Predictions of a model fitted to DFT for possibly hypothetical materials (not first-principles results).

We ran an ML model of the study of a defect (r²SCAN, against HSE06's band edges, with one trapped carrier's self-interaction removed) on a substitutional Li impurity at the Be site (Li_Be) in Be4BO4N (R3m) (remark: further charges may be stable) and found that its formation energy of the defect with the Fermi level at mid-gap, under growth conditions that favour it is -0.76 eV.